Output of a DFT surrogate for materials that may not exist (not simulated directly)

Within ML-DFT (r2SCAN), SrRhBe (P4/nmm) is found to have a bulk modulus of 34.6 GPa.